Rough figures, taken from calculations and perturbed at random.

Result for Sr at the Hf position complexed with W at the Hf position in monoclinic HfO2, approximate HSE06 hybrid DFT level, (0/−) defect level below the bottom of the conduction band: about 2.14 eV.
The predicted (0/−) defect level above the top of the valence band for Y at the Hf position complexed with an O vacancy in HfZrO4 (Pc, compositionally ordered alloy), using approximate HSE06 hybrid DFT, is about 4.2 eV.
With approximate HSE06 hybrid DFT, the metastable (0/−) defect level above the top of the valence band for Sc at the Al position complexed with a H interstitial in wurtzite AlN is 2.04 eV.
The metastable (2−/3−) defect level above the top of the valence band that approximate r2SCAN meta-GGA assigns to La at the Hf position complexed with Si at the Hf position in HfZrO4 (Pc, compositionally ordered alloy) (remark: some electrons of La_Hf–Si_Hf(-3) may be the host's own) is about 4.68 eV.
With approximate HSE06 hybrid DFT, the association energy ((Mg_Hf-V_O)⁰ formed from Mg_Hf²⁻ + V_O²⁺, > 0 is attractive) for Mg at the Hf position complexed with an O vacancy in monoclinic HfO2 (P21/c) is 1.7 eV.
For MgAl2Se4 on SnS2 (remark: unreliable, as it has next to no gap; this method failed a lab check: barrier for holes), the approximate r2SCAN+rVV10 with HSE06 band edges VBM of SnS2 relative to MgAl2Se4 is about -1.7 eV.
Density functional theory with approximate r2SCAN meta-GGA puts the segregation energy from bulk Si0.5Ge0.5 for In_Ge or In_Si at the Si0.5Ge0.5/Si(001) interface (1.69·10¹⁴ at./cm²) (remark: the alloy is an ordered stand-in) at about 0.07 eV.
Checked the approximate r2SCAN meta-GGA segregation energy from bulk In0.5Ga0.5As for an interfacial Zn impurity occupying the Al, Ga or In site in the In0.5Al0.5As-on-In0.5Ga0.5As(001) heterostructure (1.44·10¹⁴ at./cm²) and got -0.01 eV.
Here the CBM of TiO2 relative to Mg3NF3 for a TiO2(100) (P42/mnm)/Mg3NF3(100) (Pm-3m) stack is given by approximate r2SCAN+rVV10 with HSE06 band edges as about -2.30 eV.
When Si in Ag at 550 K is treated with approximate r2SCAN meta-GGA, the free energy of grain boundary segregation is about -0.4 eV.
With exchange and correlation described by approximate r2SCAN meta-GGA, the segregation energy from bulk GaAs for an interstitial sodium impurity at the film-substrate interface of GaAs on Ge(001) (1.55·10¹⁴ at./cm²) is -0.16 eV.
The approximate r2SCAN+rVV10 with HSE06 band edges result for the CBM of SrZnF4 relative to AlInP2 of a SrZnF4(001) (I41/a)/AlInP2(001) (P-4m2) [zincblende (100)] stack is about -0.9 eV.
With exchange and correlation described by approximate r2SCAN (VASP, relaxed, spin orbit: False), the electron SBH shift for interstitial In in the amorphous film of an a-Ti0.33(Si,Ge)0.67/Si0.5Ge0.5 contact (site 1, 1 Ge and 4 Si neighbors, sample 3) is -0.16 eV.
Note on the AlAs1−xSbx (x = 0.5)–In0.375Ga0.625As0.8125Sb0.1875 heterointerface on a (001) InP substrate: CBM of In0.375Ga0.625As0.8125Sb0.1875 relative to AlAs0.5Sb0.5 with approximate HSE06 with spin–orbit coupling is about -0.70 eV.
The short answer is that the approximate r2SCAN meta-GGA ΔEm for migration in the (0 0 1) plane for F diffusing interstitially in bulk 2H-MoS2 (P63/mmc, q = -1) (remark: r2SCAN's barrier changed by -0.11 eV from the smaller supercell to the larger, so it may not be converged in the cell's size) is 0.70 eV.
The entry for Fe on Ga's site next to S on N's site in wurtzite GaN (P63mc) records the approximate HSE06 hybrid DFT association energy (neutral defects, > 0 is attractive) as 0.9 eV.
